Within ML-DFT-r2SCAN, the (110) face of double perovskite Ca2InOsO6 is found to have a valence band maximum below the vacuum level of 4.54 eV.

Within ML-r²SCAN+rVV10, the (010) face of CoN3F2 (C2/m) is found to have a valence band maximum below the vacuum level of 6.07 eV.

Within ML-r²SCAN+U, Er4CoFe3O12 (P1) is found to have a bulk modulus B_0 of 194 GPa.

Within ML-r²SCAN+U+rVV10, Cs3U3TlIn2Br18 (P-31c) is found to have a heat of formation of -1.50 eV atom⁻¹.

NiP3 on O-terminated diamond(110) was studied in ML-DFT-r2SCAN, where its areal energy density of the interface equals -0.12 J/m2.

Zn16Hf7TiO32 (C2/m) was studied in ML-DFT-r2SCAN, where its heat of formation equals -2.48 eV atom⁻¹.

Within ML-DFT-r2SCAN, double perovskite Ba2YNbO6 is found to have an electronic contribution to the dielectric constant from r2SCAN of 4.42.

The (11-21) face of Cs3KTl2H6 (P-3m1) was studied in ML-DFT-r2SCAN, where its valence band maximum below the vacuum level equals 3.34 eV.

Within ML-DFT-r2SCAN, Zr16Be3SiB12C8 (Pm) is found to have a bulk modulus B_0 of 216 GPa.

Within ML-r²SCAN+rVV10, a-Ge12Te31S57 (remark: a learned potential made the glass) is found to have a mass density (ρ) of 3.70 g/cm³.

The (0001) surface of Ti4CP3 (P-3m1) was studied in ML-DFT-r2SCAN, where its electron work function equals 5.42 eV.

VZn3 on Si(001), with B segregation was studied in ML-DFT-r2SCAN, where its areal energy density of the interface equals 0.97 J/m2.

Within an ML model of the study of adsorption in HSE06+D4 (starting from r²SCAN's structures), the (112) face of SrAg2In6 (P4/mmm) is found to have an adsorption energy ΔE_O calculated with HSE06+D4 of 0.16 eV.

The (010) face of Hf2Re (Cmcm) was studied in ML-DFT-r2SCAN, where its electron work function equals 3.88 eV.

ScTi5N6 (C2/m) was studied in ML-DFT-r2SCAN, where its ρ(300 K) equals 21.2 μΩ·cm.

Ca3Sc2AlZn2Ga (P1) was studied in ML-DFT-r2SCAN, where its plasma energy ħω_p equals 2.05 eV.

WIr3 on AlGaN2(10-10) was studied in ML-DFT-r2SCAN, where its areal energy density of the interface equals 2.69 J/m2.

Within ML-DFT-r2SCAN, ZrPt2In2 (P-3m1) is found to have a ρ(300 K) of 12.2 μΩ·cm.

amorphous 27.1La2O3–36.1BaO–11.8Sc2O3–25ZrO2 (mol%) was studied in ML-r²SCAN with HSE06's shift (remark: a learned potential made the glass; this method failed a lab check), where its predicted Tauc optical gap equals 4.97 eV.

Within ML-DFT-r2SCAN, the (123) surface of CsClO4 (I-4) is found to have a valence band maximum below the vacuum level of 7.55 eV.

Within ML-r²SCAN+rVV10, Ni(001) in contact with Nb-terminated aluminium diboride-type NbB2(0001) (remark: this method failed a lab check) is found to have an ideal work of separation (W_sep) of 5.61 J/m2.

SnO2(100) [P42/mnm] on MgI2(0001) [P-3m1] was studied in ML-r²SCAN+rVV10 with HSE06 band edges, where its VBO (SnO2 relative to MgI2) equals -2.27 eV.

Within ML-r²SCAN+rVV10 with HSE06 band edges, Ag(001) on TiO2-ended SrTiO3(001) (cubic perovskite structure) is found to have an n-type Schottky barrier of 0.20 eV.

Within ML-DFT-r2SCAN, the (112) face of HfZn2In (P4/mmm) is found to have a surface energy of 1.57 J/m2.